These calculated values have been blurred a little, so none is exact

## zircon-type HfSiO4, Al_Si substitution next to a boron atom occupying a silicon site
approximate HSE06 results
remark: Al_Si–B_Si can rearrange into a lower defect
ε(-1/-2) − E_V: 1.35 eV

## La2O3 (P-3m1), migration of interstitial Na, hexagonal, charge +1
approximate HSE06 results
kinetic barrier to long-range diffusion (within the (0 0 1) plane): 1.85 eV

## Si (Fd-3m), Ge migration by the interstitial mechanism, diamond-cubic, charge 0
approximate r2SCAN results
activation energy for migration (in all three dimensions): 0.43 eV

## bixbyite In2O3, Zr atom occupying an In site paired with a missing O atom
approximate HSE06 results
binding energy (positive if they attract) (between neutral defects): -0.53 eV